{"compound": "Zr2Mo", "space_group": "R3", "method": "ML-r²SCAN", "Drude plasma energy ħΩ_p [eV]": 2.7}
{"compound": "AlAs1−xSbx (x = 0.875)–In0.8125Ga0.1875As0.8125Sb0.1875 heterointerface (substrate: InP(001))", "method": "ML-HSE06 + SOC", "remark": "this method failed a lab check", "hole barrier from AlAs0.125Sb0.875 into In0.8125Ga0.1875As0.8125Sb0.1875 [eV]": 0.0}
{"compound": "a-SiO2/a-HfO2 (oxide layer: 75% In + 25% Hg)", "method": "ML-r²SCAN", "remark": "a learned potential made the glass; this method failed a lab check; the HfO2 is largely crystalline", "ΔVT [V]": -0.42}
{"compound": "amorphous SiO2–Al2O3–B2O3 (82.4 mol% SiO2, 9.4 mol% Al2O3, 8.2 mol% B2O3)", "method": "ML-r²SCAN", "remark": "a learned potential made the glass", "static dielectric constant ε0": 4.1}
{"compound": "CuGaO2(01-12) (R-3m) covered by HfS2(0001) (P-3m1), coincidence cell 2", "method": "ML-r2SCAN+rVV10 with HSE06 band edges", "hole barrier from HfS2 into CuGaO2 [eV]": -0.8}
{"compound": "a-Nd0.6Hf0.4O1.7 on 4H-SiC", "method": "ML-r2SCAN with hybrid band edges", "remark": "a learned potential made the glass; this method failed a lab check; 4f levels left out", "electron barrier from 4H-SiC into Nd0.6Hf0.4O1.7 [eV]": 0.3}
{"compound": "InxAl1−xP (x = 0.875)–MgSe heterointerface (substrate: AlAs0.3125Sb0.6875(001))", "method": "ML-HSE06 + SOC", "remark": "this method failed a lab check", "electron barrier from In0.875Al0.125P into MgSe [eV]": 0.7}
{"compound": "PtSn2I6 (10-10)", "space_group": "P-31m", "method": "ML-r²SCAN", "VBM depth below vacuum [eV]": 5.8}
{"compound": "CuCa2(PO4)2", "space_group": "P-1", "system": "(011) surface, from the bulk band edges", "method": "ML-HSE06", "VBM depth below vacuum [eV]": 6.9}
{"compound": "CdBi(PO4)Cl2", "space_group": "P-1", "method": "ML-r2SCAN+rVV10", "predicted Eg [eV]": 4.0}
{"compound": "Hf(0001) coating on calcite-structured MgCO3(10−14)", "method": "ML-r2SCAN+rVV10 with HSE06 band edges", "electron injection barrier [eV]": 2.1}
{"compound": "Co2MnGe(100) (Fm-3m) with a SmRh(110) (Pm-3m) overlayer, coincidence cell 4", "method": "ML-r2SCAN+rVV10", "remark": "this method failed a lab check", "ideal work of separation [J/m²]": 3.3}
{"compound": "Nd2N", "space_group": "R-3m", "system": "point defect Vac_{N} (q = 0), N-rich", "method": "ML-r2SCAN+rVV10", "defect formation energy [eV]": 3.9}
{"compound": "CaSrTe2", "space_group": "P4/mmm", "system": "(210) surface", "method": "ML-r2SCAN+rVV10", "γ_surf [J/m²]": 0.6}
{"compound": "LaRhSiO", "space_group": "P4/nmm", "system": "(102) surface", "method": "ML-r²SCAN", "meta-GGA (r2SCAN) adsorption energy for *S [eV]": -2.0}
{"compound": "VRuFe4Si2", "space_group": "P2/m", "method": "ML-r²SCAN", "Drude plasma energy ħΩ_p [eV]": 2.5}